# Approximate values from a learned model for possibly hypothetical materials

LaCAsO6 [P2_12_12_1, no. 19]; ML-r²SCAN; modulus of rigidity: 33.6 GPa
(0001)-oriented Sc10B3Ir7Pd3 surface [R-3m, no. 166]; ML-r²SCAN; r²SCAN adsorption energy of CO: -2.01 eV